Machine-learning estimates, not calculations

When tantalum interstitial migration in 4H-SiC (P6₃mc, hexagonal) (+3 charge state) is calculated with estimated HSE, the migration barrier is 2.32 eV.
We ran surrogate r²SCAN on S migration by the interstitial mechanism in SnO (P4/nmm) (tetragonal, charge -2) and found that its migration barrier is 0.46 eV.
We ran ML-estimated r²SCAN on aluminum interstitial migration in diamond-cubic C (Fd-3m, cubic) (neutral) and found that its migration barrier is 1.42 eV.
We ran ML-r²SCAN on barium interstitial migration in diamond-cubic Si (Fd-3m, cubic) (+2 charge state) and found that its migration barrier is 1.25 eV.
We ran ML-estimated r²SCAN on diffusion of the C_{As}-Vac_{As} complex in zinc-blende AlAs (F-43m, cubic) (-2 charge state) and found that its migration barrier is 2.55 eV.
When vanadium interstitial migration in monoclinic ZrO₂ (P2₁/c, monoclinic) (+2 charge state) is calculated with ML-predicted r²SCAN, the migration barrier is 2.75 eV.
When cobalt interstitial migration in diamond-cubic Ge (Fd-3m, cubic) (neutral) is calculated with surrogate HSE, the migration barrier is 0.14 eV.
When ruthenium interstitial migration in polar orthorhombic HfO₂ (Pca2₁, orthorhombic) (+1 charge state) is calculated with surrogate r²SCAN, the migration barrier is 2.53 eV.
We ran ML-r²SCAN on Zr migration by the interstitial mechanism in CdTe (F-43m) (zinc-blende, charge +4) and found that its migration barrier is 1.44 eV.
When silicon interstitial migration in θ-Al₂O₃ (C2/m, monoclinic) (+2 charge state) is calculated with ML-predicted r²SCAN, the migration barrier is 0.86 eV.
When carbon interstitial migration in zinc-blende ZnTe (F-43m, cubic) (+2 charge state) is calculated with surrogate r²SCAN, the migration barrier is 0.69 eV.